# Approximate values from a learned model for possibly hypothetical materials

formula & symmetry & method & work function [eV] \\
\hline
rhombohedral CaSc$_2$Zn$_9$(11$\bar{2}$0) slab & #166 & ML-r2SCAN & 4.0 \\
monoclinic VNi$_2$Pd$_6$(001) slab & #12 & ML-r2SCAN & 4.8 \\